Formula & Space group & Theory & Predicted energy gap [eV] \\
\hline
NbCs2F6 & P-3m1, trigonal & ML-HSE & 2.37 \\
SnCd11Ca4Te16 & I-42m, tetragonal & ML-HSEsol & 1.29 \\
Co4CdO8 & C2/m, monoclinic & ML-HSE & 2.35 \\
(NH4)6Zn6GaF21 & R-3 & ML-DD-r2SCANH with spin-orbit coupling & 9.81 \\
YSrO3 & P2_1/c, monoclinic & ML-GW (G0W0 from r2SCAN) & 6.18 \\
AgGaCd2Te2Se2 & I-42m, tetragonal & ML-HSE06+D3 & 1.29 \\
Si9N10 & P6_3/m, hexagonal & ML-HSE & 3.53 \\
Bi3Ni3HfMg2 & Cc, monoclinic & ML-HSE & 0.00 \\
Ga3Li2Ge11Te16 & P1, triclinic & ML-HSE & 0.00 \\
Rh3Sr4O10 & I4/mmm, tetragonal & ML-HSE & 0.00 \\
Mn6O11F & I-43m & ML-HSE & 0.00 \\
Cd3Mg8CaSe6S6 & P1, triclinic & ML-GW (G0W0 from HSE06) & 4.27 \\